## PdZrF₆ (R3̄)
ML-r2SCAN+U results
remark: without LO-TO splitting
top optical phonon: 615 cm-1

## Ti₁₆NiPt₁₆Ge₁₆ (I4̄3m)
ML-r2SCAN meta-GGA results
electronic permittivity by r2SCAN: 21